Cs2Ag4SeSF2 (space group No. 1) by ML-r²SCAN → energy of formation -1.14 eV/atom
Zr3Pd2Sc4 (space group No. 12) by ML-r²SCAN → energy of formation -0.34 eV/atom
Si2Rh5Zn (space group Pbam) by ML-r²SCAN → energy of formation -0.65 eV/atom
Ti6PtLi2 (space group No. 189) by ML-r²SCAN → energy of formation -0.16 eV/atom